Estimates, from a fitted model

ML-estimated Debye θ [kelvin]:
Ta9Pd2Ge8 (space group Pnma), 340
hexagonal Ni₀.₅₃Sc₅.₄₇ (space group P6₃/mmc, No. 194), 339
MnNiSi₂, 584
Er₀.₈₅Ti₀.₁₅Ga₃, 276
rhombohedral KMoS₂ (space group R3m, No. 160), 348
K₂BaGeS₄, 225
LaAuZn, 176
IrCd₂, 210